- amorphous Sn₀.₄₁Si₀.₃Ta₀.₁₆Ge₀.₁₃O₂.₀₈: ML-r2SCAN+rVV10 (remark: a learned potential made the glass) energy of formation from the elements -2.27 eV atom⁻¹
- amorphous In₀.₃₉Al₀.₂₈La₀.₂₁Ge₀.₁₂O₁.₅₆: ML-r2SCAN+rVV10 (remark: a learned potential made the glass) energy of formation from the elements -2.60 eV atom⁻¹
- amorphous Si45Se25Te30: ML-r2SCAN+rVV10 (remark: a learned potential made the glass) energy of formation from the elements -0.10 eV atom⁻¹
- amorphous Al₀.₅₇Sc₀.₄₃O₁.₅: ML-r2SCAN+rVV10 (remark: a learned potential made the glass) energy of formation from the elements -3.48 eV atom⁻¹
- Fe₀.₇₆Zr₀.₁₅W₀.₀₉ glass: ML-DFT (r2SCAN) (remark: a learned potential made the glass) energy of formation from the elements 0.15 eV atom⁻¹
- amorphous Al₀.₀₉Ge₀.₂₂Se₀.₆₉: ML-r2SCAN+rVV10 (remark: a learned potential made the glass) energy of formation from the elements -0.30 eV atom⁻¹
- amorphous Ge78Y14Fe8 oxide: ML-r2SCAN+rVV10 (remark: a learned potential made the glass) energy of formation from the elements -2.02 eV atom⁻¹
- amorphous silicon boron oxynitride (B/(Si+B) = 0.44, N/(N+O) = 0.73): ML-r2SCAN+rVV10 (remark: a learned potential made the glass) energy of formation from the elements -1.41 eV atom⁻¹